Machine-learning estimates, not calculations

L12 ScRh₃(111) with a face-centered cubic Ag(111) overlayer
functional: surrogate r2SCAN+rVV10
work of separation: 3.04 J/m²

Pnma FeB(210) on F-43m CdS(100)
functional: surrogate r2SCAN+rVV10
remark: this method failed a lab check: work of separation
work of separation: 1.47 J/m²